formula & space group & method & remark & net spin moment [Bohr magnetons per atom] \\
\hline
tetragonal Na$_{16}$Hg$_{3}$Te$_{8}$ & I4/mmm, No. 139 & ML-r2SCAN+rVV10 & - & 0.000 \\
Na6Sn2Se7 & C2/c & ML-r2SCAN+rVV10 & - & 0.000 \\
cubic TiPd$_{3}$ & Pm$\bar{3}$m, No. 221 & ML-r2SCAN & - & 0.000 \\
orthorhombic K$_{2}$S$_{7}$ & Pbcn, No. 60 & ML-HSE06 & - & 0.000 \\
Ca2ScRu2 & Immm & ML-r2SCAN & - & 0.001 \\
Ta2InFeNi2 & Cmmm & ML-r2SCAN & - & 0.000 \\
hexagonal ordered FeSn$_{0.5}$Ge$_{0.5}$ & P6/mmm, No. 191 & ML-r2SCAN & - & 0.001 \\
monoclinic ordered RbAgSe$_{0.5}$S$_{0.5}$ & C2/m, No. 12 & ML-HSE06 & - & 0.000 \\
tetragonal Al$_{15}$HgIn$_{4}$ & P4/mmm, No. 123 & ML-r2SCAN & - & 0.000 \\
Ba3YNi2O8 & Amm2 & ML-r2SCAN+U & - & 0.094 \\
orthorhombic Sm$_{14}$MnZn$_{7}$Co$_{8}$Si$_{21}$Ni$_{11}$ & Cmc2$_{1}$, No. 36 & ML-r2SCAN & 4f moments left out & 0.002 \\
K2TiMoBr3F6 & C2/c & ML-r2SCAN+U+rVV10 & - & 0.003 \\